# Predictions of a model fitted to DFT

formula	method	remark	modulus of elasticity in tension [GPa]
silicon aluminum bismuth oxynitride glass (Al/(Si+Al+Bi) = 0.32, Bi/(Si+Al+Bi) = 0.23, N/(N+O) = 0.05)	ML-r²SCAN+rVV10	a learned potential made the glass	78
amorphous Sb40S41Se19	ML-r²SCAN+rVV10	a learned potential made the glass	19.7
In0.47Sb0.53 glass	ML-r²SCAN+rVV10	a learned potential made the glass	39.8
B0.37Ge0.36W0.19Ti0.08O2.005 glass	ML-r²SCAN+rVV10	a learned potential made the glass	36.9
silicon aluminum zirconium boron oxynitride glass (Al/(Si+Al+Zr+B) = 0.25, Zr/(Si+Al+Zr+B) = 0.14, B/(Si+Al+Zr+B) = 0.1, N/(N+O) = 0.16)	ML-r²SCAN+rVV10	a learned potential made the glass	100
silicon oxynitride glass (N/(N+O) = 0.07)	ML-r²SCAN+rVV10	a learned potential made the glass	81
melt-quenched amorphous Hf-Si-Zr-Ti-O (cation ratio Hf:Si:Zr:Ti = 60:19:10:11)	ML-r²SCAN+rVV10	a learned potential made the glass	125
Zr0.2Ge0.13Te0.4S0.27 glass	ML-r²SCAN+rVV10	a learned potential made the glass	28.2
Bi0.53Nb0.47O1.97 glass	ML-r²SCAN+rVV10	a learned potential made the glass	57
In0.63Al0.18Ga0.14Zn0.05O1.475 glass	ML-r²SCAN+rVV10	a learned potential made the glass	112
non-crystalline W–Ir (50 at.% W and 50 at.% Ir)	ML-DFT-r2SCAN	a learned potential made the glass; the modulus is about 15% above a fully relaxed glass's	223
Ti0.5Ta0.33Te0.17O2.165 glass	ML-r²SCAN+rVV10	a learned potential made the glass	90
Sn0.45Sb0.38B0.17 glass	ML-r²SCAN+rVV10	a learned potential made the glass	45.7
As–Te glass (10 at.% As and 90 at.% Te)	ML-r²SCAN+rVV10	a learned potential made the glass	18.9
P0.94N0.06 glass (2.564 g/cc)	ML-r²SCAN+rVV10	a learned potential made the glass	87
amorphous As14S41Se45	ML-r²SCAN+rVV10	a learned potential made the glass	11.3